Machine-learning estimates, not calculations

HfZrO4 in Pc, substitutional beryllium on the zirconium sublattice next to a rhenium atom occupying a hafnium site, an ordered alloy
functional: ML-estimated HSE06
binding energy of the pair in charge state 0: 1.11 eV

HfO2 in Pca21, nearest-neighbour configuration of Zr occupying one Hf site and interstitial Ni
functional: surrogate HSE06
binding energy associated with Zr_Hf(0) + Ni_i(-2) → Zr_Hf–Ni_i(-2): 0.34 eV

4H-SiC, Ti at a site normally held by Si in the first coordination shell of a single Cl atom replacing C
functional: estimated HSE06
defect-pair binding energy for Cl_C(+3) + Ti_Si(0) → Cl_C–Ti_Si(+3): 0.95 eV

α-Al2O3 in R-3c, nearest-neighbor pair of Mg on the Al site and substitutional Fe on the Al sublattice
functional: surrogate HSE06
binding energy (Fermi level at the valence band's top): 0.15 eV